Surrogate-model predictions

wurtzite ZnO, Mn-Hf pair (Mn_Zn–Hf_Zn) by surrogate hybrid DFT (HSE06) -> association energy (positive = bound) for E_F at the VBM -0.91 eV
zinc-blende AlAs, vacancy-mediated Se diffusion on the As sublattice, charge state 0 by ML-hybrid DFT (HSE06) -> migration barrier 2.69 eV
beta-Si3N4 (space group P6_3/m), Zr-Li pair (Zr_Si–Li_Si) by ML-predicted hybrid DFT (HSE06) (remark: shallow levels aren't counted) -> (2−/3−) charge transition level above the VBM 2.52 eV
monoclinic HfO2 (space group P2_1/c), Mn-Be pair (Mn_i–Be_i) by surrogate hybrid DFT (HSE06) -> association energy (positive = bound) for E_F at midgap -0.1 eV